Estimated by a model fitted to DFT

Pm-3n Nb3Ge(100) on I4/mmm In(110)
functional: surrogate r2SCAN+rVV10
work of separation: 2.7 J m-2